Approximate values from a learned model for possibly hypothetical materials (not simulated directly):

When ZnGa₄HgS₈ (#121) (at 300 K) is calculated with ML-r2SCAN+rVV10, the median v_g (heat carriers) is 2.0 km s⁻¹.
We ran ML-r2SCAN meta-GGA on Y₂Zr₂Zn₈O₁₅ (#46) (at 300 K) and found that its median v_g (heat carriers) is 2.7 km s⁻¹.
When Tl₃Y₂AcTe₆ (#2) (at 300 K) is calculated with ML-r2SCAN+rVV10, the median v_g (heat carriers) is 1.3 km s⁻¹.
We ran ML-r2SCAN meta-GGA on Sr₂Cu₂HfS₅ (#12) (at 300 K) and found that its median v_g (heat carriers) is 2.2 km s⁻¹.
We ran ML-r2SCAN+U on GeSO₄ (#62) (at 300 K) and found that its median v_g (heat carriers) is 2.1 km s⁻¹.
We ran ML-r2SCAN meta-GGA on MgBeSi₂Sb₄ (#82) (at 300 K) and found that its median v_g (heat carriers) is 2.2 km s⁻¹.
When Be₄As₂Te (#137) (at 300 K) is calculated with ML-r2SCAN meta-GGA, the median v_g (heat carriers) is 2.7 km s⁻¹.
We ran ML-r2SCAN meta-GGA on ZnTiSb₂O₆ (#6) (at 300 K) and found that its median v_g (heat carriers) is 2.2 km s⁻¹.